- (100)-oriented HfSeI surface [P4_2/mmc, No. 131]: ML-r2SCAN+rVV10 work function 4.68 eV
- SrCuPtO4 [Imma, No. 74]: ML-r2SCAN+U formation energy -1.43 eV/atom
- YScO3/La0.5Bi0.5LuO3 on AgNbO3(001): an ML model of a dielectric-dependent hybrid + spin-orbit coupling (remark: this method failed a lab check) hole barrier from the first layer into the second -0.97 eV
- perovskite dysprosium indate, In-on-Dy antisite defect: ML-r2SCAN with HSE06 band edges (remark: further charges may be stable; 4f levels left out) transition level above valence band (+1/0) 0.49 eV
- BaPr2Zr2TiO10 [P-1, No. 2]: ML-HSE06 hybrid DFT electronic permittivity 4.11
- Y2AuSn [Amm2, No. 38]: ML-r2SCAN+rVV10 estimated band gap 0.00 eV
- Mg2SeS [P3m1]: ML-r2SCAN meta-GGA electronic permittivity 4.02
- FeCu [P21/c]: ML-r2SCAN meta-GGA plasma frequency 5.98 eV
- SrSnO3/BaZrO3 on LaInO3(001): an ML model of a dielectric-dependent hybrid + spin-orbit coupling (remark: this method failed a lab check) electron barrier from the first layer into the second 1.57 eV
- Sr2Fe6O13 [C2/m]: ML-r2SCAN+U and HSE06 static dielectric constant 18.7
- Ba2Ca3Pd2 [C2/m]: ML-r2SCAN meta-GGA bulk modulus 21.5 GPa
- Fm-3m Rh(110) on Fm-3m LiF(100): ML-r2SCAN+rVV10 (remark: this method failed a lab check) work of separation 0.61 J/m²
- SrLaZnTl [F-43m, No. 216]: ML-r2SCAN meta-GGA estimated band gap 0.00 eV
- Ba3NpPu2O9 [P-3m1, No. 164]: ML-r2SCAN+U electron effective mass 14.7 m_e
- Cu3PS4 [Pmn2_1, No. 31], As(S): ML-r2SCAN with HSE06 band edges (remark: further charges may be stable) transition level above valence band (0/-1) 0.57 eV
- Si0.88Y0.12Ox glass: ML-r2SCAN meta-GGA (remark: a learned potential made the glass) formation energy -3.01 eV/atom
- TaRu2Mg [P4/mmm, No. 123]: ML-r2SCAN meta-GGA shear modulus 98 GPa
- ScAlN2 (010) (Pmc2_1) [wurtzite (10-10)] with a ThGe (100) (Fm-3m) overlayer: ML-r2SCAN+rVV10 (remark: this method failed a lab check) work of separation 1.67 J/m²
- GaAsSb (Sb content 50%)/CdSTe (Te content 31.25%) interface grown on GaSb(001): ML-HSE06 + spin-orbit coupling (remark: this method failed a lab check) hole barrier from the first layer into the second 1.02 eV
- Ag [Im-3m, No. 229], dilute Sb solute: ML-r2SCAN meta-GGA heat of solution from its element 0.24 eV
- CsSn2Cr2F11 [I4/mmm, No. 139]: ML-r2SCAN+U and HSE06 static dielectric constant 15.0
- BaFe2Te2O8 [Cm]: ML-HSE06 hybrid DFT estimated band gap 3.35 eV
- La8Rh3IrAu4 [R-3m]: ML-r2SCAN meta-GGA formation energy -0.83 eV/atom
- (101)-oriented MgTe5 surface [P2/m, No. 10]: ML-r2SCAN+rVV10 surface energy 0.29 J/m2
- Pm-3m Ni3Ge(111) on Pnma CaTiO3(010): ML-r2SCAN+rVV10 (remark: this method failed a lab check) work of separation 1.48 J/m²
- BaAc2In6O12 [Imm2, No. 44]: ML-r2SCAN meta-GGA shear modulus 57 GPa
- SiBNH glass (atomic ratio Si:B:N:H = 4:41:22:33, ρ = 1.649 g/cm³): ML-r2SCAN+rVV10 (remark: a learned potential made the glass) formation energy -0.45 eV/atom
- BiScO3/AgTaO3 interface grown on KTaO3(001): an ML model of a dielectric-dependent hybrid + spin-orbit coupling (remark: this method failed a lab check) electron barrier from the first layer into the second -0.46 eV
- (110)-oriented C3Se2 surface [Cmce, No. 64]: ML-r2SCAN+rVV10 surface energy 0.13 J/m2
- InGaP (In content 18.75%)/AlAsP (P content 37.5%) interface grown on GaAs(001): ML-HSE06 + spin-orbit coupling (remark: this method failed a lab check) electron barrier from the first layer into the second -0.26 eV
- Bi0.75Pb0.15Ti0.1O1.48 glass: ML-r2SCAN+rVV10 (remark: a learned potential made the glass) Young's modulus 39.3 GPa
- CdGaSbTe [I2_12_12_1, No. 24], Sb(Cd): ML-HSE06 hybrid DFT (remark: further charges may be stable) transition level above valence band (+1/0) 0.83 eV